ML-r2SCAN with HSE06 band edges gives interstitial N in Sr5N2Se2 (C2/m) (in the growth that favours it most) (remark: further charges may be stable) a defect formation energy with EF halfway between the VBM and CBM of 1.14 eV.

an ML model of the study of a defect (r2SCAN, against HSE06's band edges, with one trapped carrier's self-interaction removed) gives a substitutional calcium impurity at the gallium site in orthorhombic AlGaZnO4 (Imma) (remark: further charges may be stable) a ΔHf of the defect at EF = E_VBM + Eg/2 in its most favorable growth limit of 1.86 eV.

ML-r2SCAN with HSE06 band edges predicts that a substitutional carbon impurity at the nitrogen site in rhombohedral Al3O3N (R-3m) (growth conditions giving the lowest defect formation energy) (remark: further charges may be stable) has a defect formation energy with EF halfway between the VBM and CBM of 2.38 eV.

ML-r2SCAN with HSE06 band edges gives Be vacancy in Be15WS16 (I-43m) (in the growth that favours it most) (remark: further charges may be stable) a defect formation energy with EF halfway between the VBM and CBM of 0.56 eV.

ML-r2SCAN with HSE06 band edges gives a tin vacancy defect in monoclinic SnCdAsP (Cc) (growth conditions giving the lowest defect formation energy) (remark: further charges may be stable) a defect formation energy with EF halfway between the VBM and CBM of 1.74 eV.

an ML model of the study of a defect (r2SCAN+rVV10, against HSE06's band edges, with one trapped carrier's self-interaction removed) gives interstitial F in AgZn2GaTe4 (I-42m) (remark: further charges may be stable) a ΔHf of the defect at EF = E_VBM + Eg/2 in its most favorable growth limit of 0.79 eV.

ML-r2SCAN+rVV10 with HSE06 band edges gives interstitial Cl in Ag2ZnSiTe4 (I-4) (in the growth that favours it most) (remark: further charges may be stable) a defect formation energy with EF halfway between the VBM and CBM of 1.88 eV.

an ML model of the study of a defect (r2SCAN, against HSE06's band edges) gives interstitial H in SrCaZn2As3 (C2/m) (remark: further charges may be stable) a ΔHf of the defect at EF = E_VBM + Eg/2 in its most favorable growth limit of 1.35 eV.